Estimated by a model fitted to DFT

| Compound | Functional | Remark | Result |
|---|---|---|---|
| WSi<sub>2</sub>(001)/Au(100) stack | estimated r2SCAN+rVV10 | - | work of separation per unit area 2.9 J m⁻² |
| P6/mmm YCu5(10-10) on Fm-3m Al(111) | estimated r2SCAN+rVV10 | - | work of separation per unit area 2.48 J m⁻² |
| Sr(001) on ReO3(110) (rhenium trioxide structure) | estimated r2SCAN+rVV10 | this method has passed no lab check, and failed one on pairs that react | interface separation energy 2.24 J m⁻² |
| I41md NbP(001) on Aea2 Si2CN4(100) | estimated r2SCAN+rVV10 | this method failed a lab check: work of separation | work of separation per unit area 2.82 J m⁻² |
| RuB<sub>2</sub>(110)/ZrRh<sub>3</sub>(110) stack | estimated r2SCAN+rVV10 | - | work of separation per unit area 4.79 J m⁻² |
| Mo<sub>3</sub>B<sub>2</sub>(201)/In(101) stack | estimated r2SCAN+rVV10 | - | work of separation per unit area 2.38 J m⁻² |
| Cu<sub>2</sub>SnTe<sub>3</sub>(010)/Co<sub>2</sub>Al<sub>9</sub>(101) stack | estimated r2SCAN+rVV10 | - | work of separation per unit area 1.59 J m⁻² |
| P63/mmc Cd(0001) on P4/mbm YB4(100) | estimated r2SCAN+rVV10 | - | work of separation per unit area 1.72 J m⁻² |
| interface between CoAl(110) and β-YF3-structured YF<sub>3</sub>(001) | estimated r2SCAN+rVV10 | this method failed a lab check: a work of adhesion's change between two substrates | interface separation energy 0.67 J m⁻² |
| interface between CuZn(110) and rhombohedral perovskite-structured LaAlO<sub>3</sub>(11−20) | estimated r2SCAN+rVV10 | this method failed a lab check: a work of adhesion's change between two substrates | interface separation energy 1.1 J m⁻² |
| Au(100)/Pt<sub>2</sub>B(10-10) stack | estimated r2SCAN+rVV10 | - | work of separation per unit area 2.64 J m⁻² |
| Pt<sub>2</sub>Si<sub>3</sub>(0001)/GeSe(100) stack | estimated r2SCAN+rVV10 | this method failed a lab check: work of separation | work of separation per unit area 1.12 J m⁻² |
| P63/mmc Pt2Si3(0001) on Fm-3m KI(110) | estimated r2SCAN+rVV10 | this method failed a lab check: work of separation | work of separation per unit area 0.53 J m⁻² |
| Fm-3m Th(110) on P42/nmc HfO2(100) | estimated r2SCAN+rVV10 | this method failed a lab check: work of separation | work of separation per unit area 2.41 J m⁻² |
| LaCu<sub>2</sub>(10-10)/RbSmO<sub>2</sub>(0001) stack | estimated r2SCAN+rVV10 | this method failed a lab check: work of separation | work of separation per unit area 0.45 J m⁻² |
| Nb<sub>3</sub>Pt(110)/NaI(110) stack | estimated r2SCAN+rVV10 | this method failed a lab check: work of separation | work of separation per unit area 0.93 J m⁻² |